# Output of a DFT surrogate for possibly hypothetical materials (not calculations)

When Pd5Cd5Sb (space group I4mm) is calculated with ML-r2SCAN+rVV10 (remark: without LO-TO splitting), the top optical phonon is 187 cm-1.

We ran ML-r2SCAN+rVV10 with HSE06 band edges on a Nb₅Se₄ (100) (I4/m)/CsF (100) (Fm-3m) stack (remark: this method failed a lab check) and found that its electron barrier is 3.89 eV.

We ran ML-HSE06+SOC on In0.3125Ga0.6875N/Al0.3125Ga0.6875N on In0.375Al0.5Ga0.125N(10−10) (remark: this method failed a lab check) and found that its electron barrier from the first layer into the second is 0.91 eV.

When the NbAu₂/AlGaSb₂ (001) contact is calculated with ML-r2SCAN, the interface energy is 0.83 J/m².

When a film of CuAlSe₂ (101) (I-42d) on ZnSnP₂ (110) (I-42d), coincidence cell 2 is calculated with ML-r2SCAN+rVV10 with HSE06 band edges, the valence offset (film less substrate) is -0.25 eV.

When Re dissolved in Pt at 650 K is calculated with ML-r2SCAN, the free energy of segregation to grain boundaries is 0.00 eV.

When monolayer ZrS2 on CoSi2(110) is calculated with ML-r2SCAN+rVV10 with HSE06 band edges (remark: this method failed a lab check), the electron barrier is 0.43 eV.

We ran ML-r2SCAN+rVV10 with HSE06 band edges on a Cr (100) (Im-3m)/Sr₄As₂O (001) (I4/mmm) stack (remark: this method failed a lab check) and found that its electron barrier is -0.01 eV.

We ran ML-HSE06 on rhombohedral SrLiGdSe₃S₂ (space group R3m) and found that its predicted band gap is 1.28 eV.

When the Zr₃Au/3C-SiC (001) contact is calculated with ML-r2SCAN, the interface energy is 1.40 J/m².

We ran ML-r2SCAN on the Eu/ZnSe (110) contact and found that its interface energy is -4.46 J/m².

When triclinic YAlGa₄Sb₂Te₁₂ (space group P1) is calculated with ML-r2SCAN+rVV10, the predicted band gap is 1.16 eV.